Machine-learning estimates, not calculations

wurtzite AlN, Ga_Al substitution next to selenium on the nitrogen site | estimated HSE06 (remark: shallow levels aren't counted) | transition level above valence band (0/-1): 5.45 eV
α-Al2O3, nearest-neighbor pair of substitutional silicon on the aluminum sublattice and boron at an aluminum site | ML-estimated HSE06 (remark: shallow levels aren't counted) | energy of the +1/-1 transition above the valence band top: 6.44 eV
m-HfO2, P_Hf-C_i complex | ML-estimated HSE06 (remark: shallow levels aren't counted) | position of the +1/-1 level above the VBM: 3.35 eV
wurtzite ZnO, Ag_Zn-K_i complex | ML-HSE06 (remark: shallow levels aren't counted) | (+1/0) level measured from the valence band maximum: 0.66 eV